These calculated values have been blurred a little, so none is exact

Q: What does approximate HSE06 give for a missing O atom in alpha-quartz SiO2 (P3221)?
A: The 0/-1 ionization level above the VBM is 7.73 eV.

Q: What does approximate HSE06 give for Mg on Hf's site next to interstitial H in monoclinic HfO2 (P21/c)?
A: The -1/-3 level relative to the VBM is 4.69 eV.

Task: estimate the approximate HSE06 result for the 1NN complex of a single Fe interstitial with the Al-on-Si substitution in c-Si.
Answer: ε(+1/0) referenced to the valence band edge 0.28 eV

Task: estimate the approximate HSE06 result for C on Al's site next to Zn on Al's site in sapphire (Al2O3) (remark: C_Al–Zn_Al(-3) has rearranged away from the named sites; the host may rearrange around C_Al–Zn_Al(-3); C_Al–Zn_Al(-6) has rearranged away from the named sites; the host may rearrange around C_Al–Zn_Al(-6); C_Al–Zn_Al(-6) may not be converged).
Answer: ε(-3/-6) above the valence band maximum 7.16 eV

Task: estimate the approximate HSE06 result for a single Zn atom replacing Al adjacent to one Ge atom in place of a host Al atom in 2H-AlN.
Answer: ε(0/-2) above the valence band maximum 5.41 eV

Q: What does approximate HSE06 give for the Fe_Ga-Ge_Ga complex in alpha-GaN?
A: The thermodynamic +1/0 level above the valence band is 2.1 eV.

Task: estimate the approximate HSE06 result for interstitial C in 4H-SiC.
Answer: +2/+1 level, VBM-referenced 1.12 eV

Q: What does approximate HSE06 give for a Zr_Si substitution in beta-Si3N4 (remark: some electrons of Zr_Si(-2) may be the host's own)?
A: The thermodynamic -1/-2 level above the valence band is 5.19 eV.